Surrogate-model predictions

## HfO2 [Pca21], P on Hf's site next to interstitial O
ML-hybrid DFT (HSE06) results
binding energy (positive if they attract) (P_Hf(+1) + O_i(-2) → P_Hf–O_i(-1)): 1.28 eV

## 4H-carborundum, silicon-vacancy pair (Si_{C}–v_{Si})
ML-predicted hybrid DFT (HSE06) results
remark: shallow levels aren't counted
transition level above valence band (-1/-2): 2.34 eV